SbOS (I4/mmm) by ML-DFT-r2SCAN -> electronic part of the relative permittivity at the r²SCAN level 9.9
La2Ga4O9 (P-1), (10-1) surface by ML-DFT-r2SCAN -> γ_surf 1.00 J/m^2
PbCa2SnO6 (R3) by ML-DFT-HSE06 -> ΔEf -1.98 eV/atom
Ac3AlMoO6S3 (C2/c) by ML-DFT-r2SCAN -> average electron effective mass 3.5 m_e
NdBi3V4O16 (C222) by ML-DFT-r2SCAN -> hole effective mass mp* 1.76 m_e
Cu3WO6 (R-3), neutral O vacancy, O-rich chemical potentials by ML-r2SCAN+U -> formation energy 2.50 eV
amorphous Si57Al30Dy8Ti5 oxynitride with 28% N by ML-DFT-r2SCAN (remark: a learned potential made the glass) -> E_form -2.44 eV/atom
amorphous (SiO2)0.718(La2O3)0.282 by ML-r2SCAN+rVV10 (remark: a learned potential made the glass) -> elastic modulus (E) 75 GPa
CdSe/In0.25Al0.125Ga0.625As on GaAs(001) by ML-HSE06 + spin-orbit coupling (remark: this method failed a lab check) -> VBO (CdSe relative to In0.25Al0.125Ga0.625As) -0.63 eV
a-Sc0.6Si0.4O1.46N0.16 on GaN by ML-r2SCAN with hybrid band edges (remark: a learned potential made the glass; this method failed a lab check) -> electron injection barrier 2.53 eV
CoPd2ZrO6 (Cmmm) by ML-DFT-r2SCAN -> average electron effective mass 1.32 m_e
SrPd6Si4 (P-6m2) by ML-DFT-r2SCAN -> elastic shear modulus 52 GPa
BaMg2As2 (0001) with a MoO3 (100) overlayer by ML-r2SCAN+rVV10 (remark: this method failed a lab check) -> ideal work of separation (W_sep) 0.96 J/m^2
AgNO2 (Imm2), (110) surface by ML-r2SCAN+rVV10 -> valence band maximum below the vacuum level 5.58 eV
Td-MoTe2–1L MoSi2N4 interface by ML-r2SCAN+rVV10 -> unrelaxed work of separation W_sep 0.27 J/m^2
LaCo6Si6 (C2/m) by ML-DFT-r2SCAN -> ΔEf -0.40 eV/atom
Na3TaRu2O6 (P63/mmc), temperature: 300 by ML-DFT-r2SCAN -> lattice contribution to the thermal conductivity at room temperature (directional average, single isotope per element, r2SCAN + BTE) 11.5 W/(m·K)
LaMg2Pt (Cmcm) by ML-DFT-r2SCAN -> elastic shear modulus 28.4 GPa
K2GeF6 (P321) by ML-DFT-r2SCAN (remark: without LO-TO splitting) -> highest optical phonon frequency at Γ 618 1/cm
BaTeF6 (Cm) by ML-r2SCAN+rVV10 -> predicted energy band gap 5.39 eV
NaCl-type ErAs by ML-DFT-r2SCAN -> unscreened plasma frequency 2.09 eV
amorphous As25Sb43Al32 by ML-r2SCAN with HSE06's shift (remark: a learned potential made the glass; this method failed a lab check) -> predicted optical band gap (Tauc) 1.01 eV
KCu2VS4 (Ama2), interstitial Cu by ML-DFT-HSE06 (remark: further charges may be stable) -> (+/0) level relative to the valence band maximum 1.15 eV
Cs18BaCa2Cl8F16 (Imma), temperature: 300 by ML-DFT-r2SCAN -> lattice contribution to the thermal conductivity at room temperature (directional average, single isotope per element, r2SCAN + BTE) 0.53 W/(m·K)